These calculated values have been blurred a little, so none is exact

## zinc-blende GaP (F-43m), first-neighbour pair formed by N substituting for P and Si on the Ga sublattice
approximate HSE06 results
reaction energy gain for N_P(0) + Si_Ga(+1) → N_P–Si_Ga(+1): -0.55 eV

## zinc-blende ZnS (F-43m), nearest-neighbor pair of a sulfur vacancy and a sulfur vacancy
approximate HSE06 results
distance of the +4/+2 level below the conduction band: 2.42 eV